Within ML-r²SCAN, BeIr on top of a-ZrO<sub>2</sub> (remark: a learned potential made the glass) is found to have an unrelaxed work of separation of 3.15 J m-2.
Within ML-r²SCAN, crystalline Ti<sub>3</sub>V on top of a-HfO<sub>2</sub> (remark: a learned potential made the glass) is found to have an unrelaxed work of separation of 4.46 J m-2.
Within ML-r²SCAN, CaRu on amorphous HfO2 (remark: a learned potential made the glass) is found to have an unrelaxed work of separation of 2.59 J m-2.
Y<sub>3</sub>Zr on top of a-Al<sub>2</sub>O<sub>3</sub> was studied in ML-r²SCAN (remark: a learned potential made the glass), where its unrelaxed work of separation equals 4.00 J m-2.
Within ML-r²SCAN, crystalline RuTa on top of a-Al<sub>2</sub>O<sub>3</sub>, interfacial oxygen 7 nm⁻² (remark: a learned potential made the glass) is found to have an unrelaxed work of separation of 2.11 J m-2.
crystalline MoSc on amorphous HfO2 was studied in ML-r²SCAN (remark: a learned potential made the glass), where its unrelaxed work of separation equals 4.08 J m-2.
Lu<sub>3</sub>Pt on top of a-SiO<sub>2</sub> was studied in ML-r²SCAN (remark: a learned potential made the glass), where its unrelaxed work of separation equals 2.98 J m-2.
crystalline Rh<sub>3</sub>Ti on top of a-ZrO<sub>2</sub> was studied in ML-r²SCAN (remark: a learned potential made the glass), where its unrelaxed work of separation equals 2.92 J m-2.
PtTa on top of a-HfO<sub>2</sub> was studied in ML-r²SCAN (remark: a learned potential made the glass), where its unrelaxed work of separation equals 3.10 J m-2.
Ir<sub>3</sub>Sb on top of a-HfSiO<sub>4</sub>, interfacial oxygen 2 nm⁻² was studied in ML-r²SCAN (remark: a learned potential made the glass), where its unrelaxed work of separation equals 0.85 J m-2.
largely disordered CaCd on amorphous Al2O3 was studied in ML-r²SCAN (remark: a learned potential made the glass), where its unrelaxed work of separation equals 2.82 J m-2.
CrCo on top of a-ZrO<sub>2</sub> was studied in ML-r²SCAN (remark: a learned potential made the glass), where its unrelaxed work of separation equals 2.73 J m-2.
Within ML-r²SCAN, TiZn on top of a-Al<sub>2</sub>O<sub>3</sub> (remark: a learned potential made the glass) is found to have an unrelaxed work of separation of 1.82 J m-2.
Within ML-r²SCAN, Al<sub>3</sub>Mo on top of a-ZrO<sub>2</sub> (remark: a learned potential made the glass) is found to have an unrelaxed work of separation of 1.90 J m-2.
Within ML-r²SCAN, largely disordered LuW on amorphous HfO2 with 4.5 O/nm² between them (remark: a learned potential made the glass) is found to have an unrelaxed work of separation of 4.15 J m-2.
Within ML-r²SCAN, W3Nb on amorphous Al2O3 (remark: a learned potential made the glass) is found to have an unrelaxed work of separation of 2.67 J m-2.
Within ML-r²SCAN, Hf3Y on amorphous HfO2 (remark: a learned potential made the glass) is found to have an unrelaxed work of separation of 3.64 J m-2.
Within ML-r²SCAN, largely disordered CaZr on top of a-HfO<sub>2</sub> (remark: a learned potential made the glass) is found to have an unrelaxed work of separation of 3.68 J m-2.
ZrSi3 on amorphous HfO2 was studied in ML-r²SCAN (remark: a learned potential made the glass), where its unrelaxed work of separation equals 1.70 J m-2.
Within ML-r²SCAN, crystalline Ti<sub>3</sub>MoN<sub>4</sub> on top of a-Al<sub>2</sub>O<sub>3</sub>, interfacial oxygen 7 nm⁻² (remark: a learned potential made the glass) is found to have an unrelaxed work of separation of 3.71 J m-2.
Within ML-r²SCAN, Au<sub>3</sub>Ag on top of a-Al<sub>2</sub>O<sub>3</sub>, interfacial oxygen 2 nm⁻² (remark: a learned potential made the glass) is found to have an unrelaxed work of separation of 1.73 J m-2.
Within ML-r²SCAN, Ir<sub>3</sub>Al on top of a-Al<sub>2</sub>O<sub>3</sub>, interfacial oxygen 4.5 nm⁻² (remark: a learned potential made the glass) is found to have an unrelaxed work of separation of 2.58 J m-2.
Within ML-r²SCAN, Ca<sub>3</sub>Zn on top of a-Al<sub>2</sub>O<sub>3</sub>, interfacial oxygen 4.5 nm⁻² (remark: a learned potential made the glass) is found to have an unrelaxed work of separation of 2.61 J m-2.
crystalline RuTa on top of a-Al<sub>2</sub>O<sub>3</sub> was studied in ML-r²SCAN (remark: a learned potential made the glass), where its unrelaxed work of separation equals 3.14 J m-2.
Within ML-r²SCAN, LaSi on top of a-HfO<sub>2</sub>, interfacial oxygen 4.5 nm⁻² (remark: a learned potential made the glass) is found to have an unrelaxed work of separation of 3.20 J m-2.
Within ML-r²SCAN, Bi<sub>3</sub>Hf on top of a-HfO<sub>2</sub>, interfacial oxygen 7 nm⁻² (remark: a learned potential made the glass) is found to have an unrelaxed work of separation of 3.45 J m-2.
La3Ta on amorphous HfSiO4 was studied in ML-r²SCAN (remark: a learned potential made the glass), where its unrelaxed work of separation equals 2.70 J m-2.
largely disordered LaAl on top of a-Al<sub>2</sub>O<sub>3</sub>, interfacial oxygen 4.5 nm⁻² was studied in ML-r²SCAN (remark: a learned potential made the glass), where its unrelaxed work of separation equals 2.74 J m-2.
crystalline TiYN<sub>2</sub> on top of a-ZrO<sub>2</sub> was studied in ML-r²SCAN (remark: a learned potential made the glass), where its unrelaxed work of separation equals 2.42 J m-2.
Within ML-r²SCAN, PdTi on top of a-HfSiO<sub>4</sub>, interfacial oxygen 4.5 nm⁻² (remark: a learned potential made the glass) is found to have an unrelaxed work of separation of 2.26 J m-2.
Ru<sub>3</sub>Be on top of a-HfO<sub>2</sub> was studied in ML-r²SCAN (remark: a learned potential made the glass), where its unrelaxed work of separation equals 2.51 J m-2.
Within ML-r²SCAN, Al<sub>3</sub>Ga on top of a-HfSiO<sub>4</sub> (remark: a learned potential made the glass) is found to have an unrelaxed work of separation of 1.16 J m-2.